Machine-learning estimates, not calculations

crystal & system & method & charge-conserving binding energy for Se_C(+2) + N_i(+1) → Se_C–N_i(+3) [eV] \\
\hline
4H-SiC & Se on the C sublattice and the N interstitial on neighbouring sites & ML-HSE06 & -1.53 \\